ML-r²SCAN predicts that orthorhombic La₃Cu₂S₉ in Immm has an imaginary part of the interband dielectric function at 1.25 eV of 3.0.
ML-r²SCAN predicts that cubic Eu₂AlCuO₆ in Fm-3m has an imaginary part of the interband dielectric function at 1.25 eV of 3.6.
ML-r²SCAN predicts that orthorhombic Ag₂Ni₆Ge in Cmmm has an imaginary part of the interband dielectric function at 1.25 eV of 35.
ML-r²SCAN gives orthorhombic La₇Y₃₀AgAu₂ in Imm2 an imaginary part of the interband dielectric function at 1.25 eV of 32.
ML-r²SCAN gives BaZn6Rh6 in Immm an imaginary part of the interband dielectric function at 1.25 eV of 32.
ML-r²SCAN gives rhombohedral Tm₃Zr₄ in R-3 an imaginary part of the interband dielectric function at 1.25 eV of 33.
ML-r²SCAN gives monoclinic Zr₂Nb₆Se₁₁ in C2/m an imaginary part of the interband dielectric function at 1.25 eV of 14.
ML-r²SCAN predicts that tetragonal Y₂Mg₅In₉Pd₂ in I4/mmm has an imaginary part of the interband dielectric function at 1.25 eV of 42.